At 300 K, Cd4Ho6BaGe7 has an ML-estimated modulus of rigidity of 39 gigapascals.